Approximate values from a learned model for possibly hypothetical materials

compound & theory & remark & static dielectric constant \\
\hline
melt-quenched amorphous MgFeTe (atomic ratio Mg:Fe:Te = 15:14:71) & ML-r²SCAN & a learned potential made the glass & 24.1 \\
melt-quenched amorphous B–Sn–O (23.5 at.% B, 13.8 at.% Sn and 62.8 at.% O) & ML-r²SCAN & a learned potential made the glass & 7.7 \\